Estimated by a model fitted to DFT

Q: What does ML-estimated HSE06 give for a complex of substitutional C on the Ge sublattice and a Sb_Ge substitution in diamond-cubic Ge in Fd-3m?
A: The binding energy evaluated at mid-gap is -0.05 eV.

Q: What does ML-HSE06 give for a Ge atom occupying an In site beside substitutional Cl on the O sublattice in bixbyite In2O3?
A: The Fermi-level-dependent binding energy at the host's own trapped hole's level is -0.34 eV.